Tl2CdFe2Br4Cl4 in #11; ML-r2SCAN+U+rVV10; effective mass of a hole (m*h) 9 m_e